Estimated by a model fitted to DFT

cubic Y2O3 [Ia-3], complex of I on the O site and an extra, interstitial Y atom by surrogate HSE06 → binding energy (positive if they attract) (between neutral defects) 1.41 eV